Learned estimates of DFT results

Ga4GeO8(001)/GaAs(100) heterointerface by ML-r2SCAN+rVV10 with HSE06 band edges → hole barrier from Ga4GeO8 into GaAs -3.6 eV
Fm-3m Cu(100) on Fd-3m LuIr2(111) by ML-r2SCAN+rVV10 (remark: this method failed a lab check) → work of separation (WoS) 3.7 J/m²
Ba3P14(010)/BaSe(100) heterointerface by ML-r2SCAN+rVV10 with HSE06 band edges → hole barrier from Ba3P14 into BaSe -0.2 eV
amorphous Si0.67Ti0.33O1.405N0.396 by ML-r2SCAN with HSE06's shift (remark: a learned potential made the glass; this method failed a lab check) → predicted Tauc gap 3.8 eV
Gd on InAlP2(110) by ML-DFT-r2SCAN → areal energy density of the interface -3.0 J/m²
Hf2Pt3Rh (R-3m, no. 166), neutral V_Pt center, Pt-rich by ML-DFT-r2SCAN → E_form 2.3 eV
BaLuO6RbTe (F-43m, no. 216), H_i center by ML-DFT-HSE06 (remark: further charges may be stable) → (+/0) CTL above the VBM 3.8 eV
Al2BeNbW17 (Pm, no. 6), (012) face by ML-DFT-r2SCAN → work function φ 4.5 eV
Pb(110) on a ZrH2(101) substrate by ML-r2SCAN+rVV10 (remark: this method failed a lab check) → work of separation (WoS) 1.2 J/m²
B2F3O3Sb (Cm, no. 8) by ML-r2SCAN+rVV10 → formation enthalpy -2.5 eV atom⁻¹
AlCa2O4 (I4/mmm, no. 139) by ML-r2SCAN+rVV10 → predicted Eg 0.0 eV
Co5RuSc4 (Ama2, no. 40) by ML-DFT-r2SCAN → modulus of rigidity (G) 46 GPa